crystal & space group & case & method & remark & result \\
\hline
SiTiOx glass (Si:Ti = 85:15) & - & - & ML-HSE06 & a learned potential made the glass & estimated energy gap including band tails 5.29 eV \\
Ta6SiC3(001) slab & P21/m & - & ML-r2SCAN & - & workfunction 4.18 eV \\
CoAlO3 (cobalt aluminum oxide) & R3c & oxygen vacancy hopping, ion charge: -2, path: the easiest & ML-HSE06 on a learned potential's paths & - & migration barrier 1.98 eV \\
Ba2NiCuP2 & Pmm2 & - & ML-r2SCAN & - & estimated bandgap energy 0.00 eV \\
BaRh2Sb2 (barium rhodium antimonide) & I4/mmm & (112) slab & ML-r2SCAN & - & workfunction 3.72 eV \\
ZnW2O7 (zinc tungsten oxide) & P1 & - & ML-r2SCAN & - & ΔEf -2.14 eV atom⁻¹ \\
Cs3AlAs2 & P21/c & (30-2) surface & ML-r²SCAN+rVV10 & - & E_vac − E_VBM 2.00 eV \\
intermetallic Pt2TiAl & Pmmn & - & ML-r2SCAN & - & shear modulus G 51 GPa \\